Estimates for ideal, clean interfaces

Fm-3m GeTe(110)/P4/nmm PrOCl(001) junction by estimated r2SCAN+rVV10 => work of separation 0.28 J/m²
P63/mmc PtSb(10-10)/Pm-3m CsCl(100) junction by estimated r2SCAN+rVV10 (remark: this method failed a lab check: work of separation) => work of separation 0.22 J/m²
Fm-3m Co(111)/P-3m1 NiTe2(0001) junction by estimated r2SCAN+rVV10 => work of separation 2.06 J/m²
P-421m BaTe3(001)/F-43m GaP(100) junction by estimated r2SCAN+rVV10 => work of separation 1.56 J/m²
Im-3m Nb(100)/Fm-3m TbAs(100) junction by estimated r2SCAN+rVV10 => work of separation 2.4 J/m²
Pm-3m NbIr3(111) on P63/mmc Na3P(0001) by estimated r2SCAN+rVV10 (remark: this method failed a lab check: work of separation) => work of separation 1.78 J/m²
Pmmn TaNi3(010)/R-3m Pt2Te3(0001) junction by estimated r2SCAN+rVV10 => work of separation 2.24 J/m²
Cmcm TaB(001)/P21/c As2S3(010) junction by estimated r2SCAN+rVV10 (remark: this method failed a lab check: work of separation) => work of separation 2.36 J/m²
Fm-3m Ir(111) on I4/mcm Mo5Si3(101) by estimated r2SCAN+rVV10 => work of separation 5.24 J/m²
Fm-3m K2Se(111)/P6322 BaAl2O4(0001) junction by estimated r2SCAN+rVV10 => work of separation 1.56 J/m²
I-4 ZnIn2Se4(100)/P4/nmm SnO(001) junction by estimated r2SCAN+rVV10 => work of separation 0.2 J/m²
Fd-3m LaRh2(111)/R-3m B6As(01-12) junction by estimated r2SCAN+rVV10 (remark: this method failed a lab check: work of separation) => work of separation 2.74 J/m²
Im-3m Fe(100)/Fm-3m LaN(100) junction by estimated r2SCAN+rVV10 (remark: this method failed a lab check: work of separation) => work of separation 1.52 J/m²
I-43m Pd16S7(110)/C2/m As2Te3(201) junction by estimated r2SCAN+rVV10 (remark: this method failed a lab check: work of separation) => work of separation 1.57 J/m²
Pm-3m CoAl(110)/P21/c Pt5Se4(001) junction by estimated r2SCAN+rVV10 => work of separation 2.1 J/m²
Li(110) on HfSiO4(101) (zircon structure) by estimated r2SCAN+rVV10 (remark: this method failed a lab check: a work of adhesion's change between two substrates) => work of separation 1.86 J/m²
P42/mnm MoO2(001)/Pm-3m CsAu(110) junction by estimated r2SCAN+rVV10 (remark: this method failed a lab check: work of separation) => work of separation 0.9 J/m²
film of Cr(110) on TaB(111) by estimated r2SCAN+rVV10 (remark: this method has passed no lab check, and failed one on pairs that react) => work of separation 4.42 J/m²
P63/mmc Zr3Al3C5(0001) on Fm-3m BaO(100) by estimated r2SCAN+rVV10 (remark: this method failed a lab check: work of separation) => work of separation 0.98 J/m²
Pnma CoB(001)/P63/mmc Cd(0001) junction by estimated r2SCAN+rVV10 => work of separation 2.42 J/m²
P-1 HfZrO4(001) [baddeleyite (001)] on Fd-3m Y2Ti2O7(100) by estimated r2SCAN+rVV10 => work of separation 2.06 J/m²
P4132 Ta3Al2C(100)/Fd-3m Ca2Ta2O7(100) junction by estimated r2SCAN+rVV10 (remark: this method failed a lab check: work of separation) => work of separation 2.39 J/m²
Pnma Ni2Si(101)/P-3m1 BaMg2Sb2(10-11) junction by estimated r2SCAN+rVV10 (remark: this method failed a lab check: work of separation) => work of separation 1.44 J/m²
F-43m BeTe(100)/Pnnm OsP2(101) junction by estimated r2SCAN+rVV10 => work of separation 1.67 J/m²
film of Au(111) on Li2O(111) by estimated r2SCAN+rVV10 (remark: this method failed a lab check: a work of adhesion's change between two substrates) => work of separation 0.64 J/m²
Cmcm Fe3Al2Si4(010)/P4132 Ta3Al2C(110) junction by estimated r2SCAN+rVV10 => work of separation 3.72 J/m²
Fm-3m Yb(100)/Fm-3m Co2MnGa(100) junction by estimated r2SCAN+rVV10 => work of separation 2.93 J/m²
Fm-3m HfC(100)/Fd-3m C(100) junction by estimated r2SCAN+rVV10 (remark: this method failed a lab check: work of separation) => work of separation 2.01 J/m²
Imma Zn2SnO4(001) [spinel (100)]/F-43m NbRuSb(100) junction by estimated r2SCAN+rVV10 => work of separation 1.89 J/m²
Im-3m Li(110)/P63/mcm Sc5Ge3(10-10) junction by estimated r2SCAN+rVV10 => work of separation 1.67 J/m²
I4/mmm MoSi2(110)/P63/mmc Cd(0001) junction by estimated r2SCAN+rVV10 => work of separation 1.59 J/m²
Pm-3m KZnF3(100)/Fm-3m GeTe(110) junction by estimated r2SCAN+rVV10 => work of separation 0.46 J/m²